the Si1−xGex (x = 0.75)/ZnSe1−xTex (x = 0.0625) heterojunction, strained to Ge0.9Sn0.1 (001) was studied in ML-HSE06+SOC (remark: this method failed a lab check), where its VBO (Si0.25Ge0.75 − ZnSe0.9375Te0.0625) equals 1.17 eV. Within ML-HSE06+SOC, GaAs0.875P0.125/Al0.1875Ga0.8125P on GaAs0.875P0.125(001) (remark: this method failed a lab check) is found to have a VBO (GaAs0.875P0.125 − Al0.1875Ga0.8125P) of 0.39 eV. the Si1−xSnx (x = 0.09375)/Au heterojunction, strained to Ge (110) was studied in ML-HSE06+SOC (remark: this method failed a lab check), where its VBO (Si0.90625Sn0.09375 − Au) equals 0.15 eV. Within ML-HSE06+SOC, the In0.3125Al0.4375Ga0.25N/AlxGa1−xN (x = 0.1875) heterojunction, strained to Al0.625Ga0.375N (0001) (remark: this method failed a lab check) is found to have a VBO (In0.3125Al0.4375Ga0.25N − Al0.1875Ga0.8125N) of 0.28 eV.